Output of a DFT surrogate for materials that may not exist (not calculations):

ML-B3LYP predicts that Li2ZrSe2S (C2/m, #12) has a predicted band-gap energy of 2.23 eV.
ML-r2SCAN+rVV10 with HSE06 band edges predicts that P63/mmc Mg(0001) on P63mc CdSe(10-10) (remark: this method failed a lab check) has a Schottky barrier to the conduction band of -0.13 eV.
an ML model of a dielectric-dependent hybrid+SOC predicts that CaTiO3/Sr0.5Pb0.5Zr0.5Sn0.5O3 on NdGaO3(001) (remark: this method failed a lab check) has a hole barrier from CaTiO3 into Sr0.5Pb0.5Zr0.5Sn0.5O3 of -0.80 eV.
ML-DD-RSH-CAM gives a F-on-O substitution (F_{O}) in rubidium peroxide (Rb2O2) (P-62m, #189) (remark: further charges may be stable) an E(+1/0) - E_VBM of 2.25 eV.